Machine-learning estimates, not calculations

film of Na(110) on SnO(001)
functional: surrogate r2SCAN+rVV10
remark: this method failed a lab check: work of separation
work of separation (WoS): 0.35 J/m^2

film of Cu(111) on ScPO4(100)
functional: surrogate r2SCAN+rVV10
remark: this method failed a lab check: work of separation
work of separation (WoS): 0.64 J/m^2